Surrogate-model predictions

HfO2 (Pca21), Br migration by the interstitial mechanism, polar orthorhombic, charge +3 by ML-estimated DFT (r2SCAN) => migration barrier 1.65 eV
hexagonal BN, N–vacancy defect pair (N_B–v_B) by ML-hybrid DFT (HSE06) => binding energy (positive if they attract) (N_B(0) + v_B(-2) → N_B–v_B(-2)) 1.52 eV
cubic O3Y2 (Ia-3), Ta–Be defect pair (Ta_Y–Be_i) by ML-predicted hybrid DFT (HSE06) => binding energy (positive if they attract) (Ta_Y(+1) + Be_i(0) → Ta_Y–Be_i(+1)) 0.7 eV
bixbyite In2O3 (Ia-3), Re on In's site next to interstitial H by estimated hybrid DFT (HSE06) (remark: shallow levels aren't counted) => transition level above valence band (+3/+2) 1.97 eV